Estimated by a model fitted to DFT

| compound | system | theory | remark | +1/0 thermodynamic level below the CBM [eV] |
|---|---|---|---|---|
| 4H-SiC | Sn_Si-Mn_i pair | ML-predicted HSE06 | shallow levels aren't counted | 1.03 |